Surrogate-model predictions

* Ta₆S(001) (C2/c) on La(111) (Fm3̄m): ML-r2SCAN+rVV10 interfacial work of separation 3.2 J/m2
* LaRh₂(110) (Fd3̄m) on Si₃N₄(101̄0) (P31c): ML-r2SCAN+rVV10 (remark: this method failed a lab check: work of separation) interfacial work of separation 3.58 J/m2
* Nb₂AlC(0001) (P6₃/mmc) on W(111) (Im3̄m): ML-r2SCAN+rVV10 interfacial work of separation 5 J/m2
* Sb₂O₃(100)/Cu₃Au(111) interface: ML-r2SCAN+rVV10 (remark: this method failed a lab check: a work of adhesion's change between two substrates) interfacial work of separation 0.52 J/m2
* TmAu(100) (Pm3̄m) on HgCdTe₂(100) (P4̄m2) [zincblende (110)]: ML-r2SCAN+rVV10 (remark: this method failed a lab check: work of separation) interfacial work of separation 2.01 J/m2
* Nb(100) (Im3̄m) on BiO₂(111̄) (C2/c): ML-r2SCAN+rVV10 (remark: this method failed a lab check: work of separation) interfacial work of separation 5.33 J/m2
* Hf₂Ge(101) (I4/mcm) on BaAu₂P₄(001) (Fddd): ML-r2SCAN+rVV10 (remark: this method failed a lab check: work of separation) interfacial work of separation 2.92 J/m2
* WB(001) (I4₁/amd) on Nd₂O₃(011̄1) (P3̄m1): ML-r2SCAN+rVV10 (remark: this method failed a lab check: work of separation) interfacial work of separation 1.47 J/m2